| Crystal | Space group | System | Theory | Remark | Result |
|---|---|---|---|---|---|
| PaRhC2 | P4/nmm | - | ML-r2SCAN, quasi-harmonic to first order | - | mean linear thermal expansion coefficient at 300 K from r2SCAN 7.1 ppm/K |
| La2ZnPtO6 | P21/c | F at the O position (FO) | ML-hybrid DFT (HSE06) | further charges may be stable | charge-state transition level (0/+1) referenced to the VBM 1.98 eV |
| Co(10-10)/α-In2Se3 monolayer (tetrahedral In down) contact | - | - | ML-r2SCAN+rVV10 | - | unrelaxed separation energy per unit area 3.02 J/m^2 |
| C14H14O2Fe2 | P3m1 | - | ML-r2SCAN+rVV10 | - | predicted band gap 2.27 eV |
| amorphous Sn33In32Zn27W8 oxide | - | - | ML-r2SCAN+rVV10 | a learned potential made the glass | elastic modulus (E) 105 GPa |
| junction between LaScO3 and BaSnO3 on a (001) SrZr0.25Ti0.75O3 substrate | - | - | an ML model of a dielectric-dependent hybrid with spin–orbit coupling | this method failed a lab check | band offset VBM(first layer) − VBM(second layer) 0.71 eV |
| KSr7Bi3S3 | R3 | neutral S-site vacancy (VS), S-rich conditions | ML-r2SCAN+rVV10 | - | ΔE_f 5.26 eV |
| (110)-oriented Ir2VGa surface | P4/mmm | - | ML-DFT (r2SCAN) | - | E_vac − E_F 4.73 eV |
| glassy K–N (37 at.% K and 63 at.% N) | - | - | ML-DFT (r2SCAN) | a learned potential made the glass | dens. 3.21 g cm⁻³ |
| junction between Al0.9375Ga0.0625As0.6875P0.3125 and AlSb0.25As0.75 on a (001) GaAs substrate | - | - | ML-HSE06 with spin–orbit coupling | this method failed a lab check | band offset VBM(first layer) − VBM(second layer) -0.60 eV |
| (11-1)-oriented RuSSe surface | P21/c | - | ML-r2SCAN+rVV10 | - | surface energy σ 1.42 J/m^2 |
| SrY2Al6Pt9 | Cmc21 | - | ML-DFT (r2SCAN) | - | formation energy -1.15 eV/atom |